Q: What does ML-r²SCAN shifted to the HSE06 gap give for HLiSbY (No. 156)?
A: The optical anisotropy Δn (589 nm) is 0.43.

Q: What does ML-r²SCAN shifted to the HSE06 gap give for B<sub>3</sub>CsO<sub>7</sub>Sn (No. 33)?
A: The optical anisotropy Δn (589 nm) is 0.029.

Task: estimate the ML-r²SCAN shifted to the HSE06 gap result for F<sub>6</sub>RbRhSr (No. 149).
Answer: optical anisotropy Δn (589 nm) 0.0204

Task: estimate the ML-r²SCAN+rVV10 shifted to the HSE06 gap result for C10H9I3S2 (P-1).
Answer: optical anisotropy Δn (589 nm) 1.26

Q: What does ML-r²SCAN+U shifted to the HSE06 gap give for CoMg<sub>3</sub>O<sub>18</sub>Si<sub>3</sub>Sn<sub>2</sub> (No. 149)?
A: The optical anisotropy Δn (589 nm) is 0.238.

Task: estimate the ML-r²SCAN shifted to the HSE06 gap result for As<sub>2</sub>Ga<sub>3</sub>LiS<sub>2</sub> (No. 115).
Answer: optical anisotropy Δn (589 nm) 0.060

Q: What does ML-r²SCAN+rVV10 shifted to the HSE06 gap give for BrCl<sub>2</sub>O<sub>2</sub>Rb<sub>7</sub> (No. 44)?
A: The optical anisotropy Δn (589 nm) is 0.033.

Q: What does ML-r²SCAN shifted to the HSE06 gap give for Cd<sub>2</sub>CsNb<sub>3</sub>O<sub>10</sub> (No. 123)?
A: The optical anisotropy Δn (589 nm) is 0.029.

Q: What does ML-r²SCAN+rVV10 shifted to the HSE06 gap give for RbUCl4 (Cmcm)?
A: The optical anisotropy Δn (589 nm) is 0.39.

Q: What does ML-r²SCAN shifted to the HSE06 gap give for Ag<sub>5</sub>Cl<sub>2</sub>H<sub>3</sub> (No. 12)?
A: The optical anisotropy Δn (589 nm) is 0.116.

Task: estimate the ML-r²SCAN+U shifted to the HSE06 gap result for Fe7P3O12F9 (Cm).
Answer: optical anisotropy Δn (589 nm) 0.245

Task: estimate the ML-r²SCAN shifted to the HSE06 gap result for AgBiS<sub>6</sub>Te<sub>2</sub> (No. 15).
Answer: optical anisotropy Δn (589 nm) 0.69

Q: What does an ML model of an independent-particle absorption spectrum (r²SCAN, shifted to HSE06's gap) give for Ga<sub>4</sub>Mg<sub>2</sub>O<sub>9</sub> (No. 165)?
A: The optical anisotropy Δn (589 nm) is 0.26.

Task: estimate the ML-r²SCAN shifted to the HSE06 gap result for As4PO8Cl (P4/mmm).
Answer: optical anisotropy Δn (589 nm) 0.090

Task: estimate the ML model of an independent-particle absorption spectrum (r²SCAN, shifted to HSE06's gap) result for C9H4S4 (C2/c).
Answer: optical anisotropy Δn (589 nm) 0.66

Task: estimate the ML-r²SCAN+rVV10 shifted to the HSE06 gap result for Br<sub>6</sub>InMgTl (No. 149).
Answer: optical anisotropy Δn (589 nm) 0.0186

Task: estimate the ML-r²SCAN+rVV10 shifted to the HSE06 gap result for Br<sub>5</sub>CsLaNa (No. 15).
Answer: optical anisotropy Δn (589 nm) 0.028

Q: What does ML-r²SCAN+rVV10 shifted to the HSE06 gap give for BrH<sub>23</sub>N<sub>2</sub>O<sub>3</sub>Pb<sub>22</sub> (No. 1)?
A: The optical anisotropy Δn (589 nm) is 0.27.

Q: What does ML-r²SCAN shifted to the HSE06 gap give for BiHSe (No. 194)?
A: The optical anisotropy Δn (589 nm) is 0.79.

Q: What does ML-r²SCAN shifted to the HSE06 gap give for F<sub>6</sub>NaNiTl (No. 2)?
A: The optical anisotropy Δn (589 nm) is 0.064.

Q: What does ML-r²SCAN+rVV10 shifted to the HSE06 gap give for AlMg<sub>2</sub>NaS<sub>4</sub> (No. 146)?
A: The optical anisotropy Δn (589 nm) is 0.0136.

Q: What does ML-r²SCAN shifted to the HSE06 gap give for Bi<sub>4</sub>In<sub>2</sub>O<sub>9</sub> (No. 5)?
A: The optical anisotropy Δn (589 nm) is 0.065.

Task: estimate the ML-r²SCAN shifted to the HSE06 gap result for Mg2(BiO3)Cl (P21/c).
Answer: optical anisotropy Δn (589 nm) 0.077

Task: estimate the ML-r²SCAN+rVV10 shifted to the HSE06 gap result for Na2VMnH6 (P4/mnc).
Answer: optical anisotropy Δn (589 nm) 0.48

Q: What does ML-r²SCAN+rVV10 shifted to the HSE06 gap give for SnSr<sub>2</sub>Te<sub>3</sub> (No. 164)?
A: The optical anisotropy Δn (589 nm) is 0.207.

Q: What does ML-r²SCAN+rVV10 shifted to the HSE06 gap give for Bi<sub>2</sub>HgI<sub>7</sub>Mg<sub>6</sub>Se (No. 12)?
A: The optical anisotropy Δn (589 nm) is 0.46.

Task: estimate the ML-r²SCAN+rVV10 shifted to the HSE06 gap result for Ba<sub>6</sub>Cr<sub>2</sub>EuO<sub>12</sub>Sm (No. 14).
Answer: optical anisotropy Δn (589 nm) 0.071

Task: estimate the ML-r²SCAN+rVV10 shifted to the HSE06 gap result for ordered Li<sub>0.8</sub>Na<sub>0.2</sub>Cl (No. 156).
Answer: optical anisotropy Δn (589 nm) 0.0060

Task: estimate the ML-r²SCAN shifted to the HSE06 gap result for F<sub>6</sub>MgNiPd (No. 102).
Answer: optical anisotropy Δn (589 nm) 0.026

Task: estimate the ML-r²SCAN shifted to the HSE06 gap with spin–orbit coupling result for AuBiCaTe<sub>3</sub> (No. 11).
Answer: optical anisotropy Δn (589 nm) 0.48

Q: What does ML-r²SCAN shifted to the HSE06 gap give for EuLiO<sub>2</sub> (No. 62)?
A: The optical anisotropy Δn (589 nm) is 0.101.

Task: estimate the ML-r²SCAN+U+rVV10 shifted to the HSE06 gap result for AsF<sub>4</sub>W (No. 9).
Answer: optical anisotropy Δn (589 nm) 0.239